Calculated results with some random noise added

At the approximate HSE06 level, the 1NN complex of S occupying one O site with one Si atom in place of a host Ga atom in β-Ga2O3 shows a +3/+1 thermodynamic level (from VBM) of 0.99 eV.

According to approximate HSE06, Ti on Hf's site next to a vacancy of O in hafnon, HfSiO4 (remark: some electrons of Ti_Hf–v_O(-3) may be the host's own) has a transition level above valence band (-2/-3) of 6.4 eV.

According to approximate HSE06, La on the Al sublattice immediately neighbouring substitutional C on the O site in α-Al2O3 (remark: the host may rearrange around C_O–La_Al(+2)) has an energy of the +2/0 transition above the valence band top of 3.91 eV.

At the approximate HSE06 level, a C atom occupying an O site next to a vacant O site in monoclinic HfO2 (P21/c) shows a thermodynamic charge transition level (0/-1) from the valence band of 4.63 eV.

According to approximate HSE06, substitutional In on the Si sublattice next to substitutional N on the Si sublattice in silicon (remark: at or just beyond a band edge in HSE06) has a ε(0/-1) referenced to the valence band edge of 1.58 eV.

At the approximate HSE06 level, the Se monovacancy paired with Li at a site normally held by Zn at nearest-neighbour distance in zinc-blende ZnSe shows a transition level above valence band (+1/-1) of 1.71 eV.

At the approximate HSE06 level, lanthanum substituting for hafnium paired with tantalum on the hafnium site in Hf0.5Zr0.5O2 in hafnia's polar orthorhombic form, with Hf and Zr in alternate (001) planes (remark: some electrons of La_Hf–Ta_Hf(-4) may be the host's own; some electrons of La_Hf–Ta_Hf(-5) may be the host's own; La_Hf–Ta_Hf(-5) may not be converged) shows a transition level above valence band (-4/-5) of 4.68 eV.

According to approximate HSE06, the C_O-Cl_O complex in monoclinic ZrO2 (remark: a level of C_O–Cl_O may be missing) has a location of ε(+4/+3) above the valence band edge of 3.09 eV.

At the approximate HSE06 level, O on N's site next to a vacancy of N in bulk hexagonal BN (remark: O_N–v_N(+1) has rearranged away from the named sites; O_N–v_N can rearrange into a lower defect) shows an energy of the +2/+1 transition above the valence band top of 1.96 eV.

At the approximate HSE06 level, a complex of nitrogen at an oxygen site and scandium at a magnesium site in rock-salt MgO shows a ε(+1/0) referenced to the valence band edge of 1.66 eV.

At the approximate HSE06 level, one Al atom in place of a host La atom next to N at a site normally held by O in hexagonal La2O3 (P-3m1) (remark: Al_La–N_O(+5) may not be converged) shows a transition level for +5/+4 relative to the VBM of 1.35 eV.

According to approximate HSE06, one Mg atom in place of a host Si atom directly beside Si at a site normally held by C in 4H-SiC (P63mc) has a E(+3/0) − E_VBM of 0.72 eV.